compound	space group	method	Young modulus [GPa]
rhombohedral intermetallic TiAuPd	R3m, No. 160	ML-r2SCAN	133